Properties predicted by machine learning for materials that may not exist (not first-principles results):

Pb (space group R-3m), dilute Ge solute / ML-r²SCAN+rVV10 / E_sol relative to the pure solute element 0.63 eV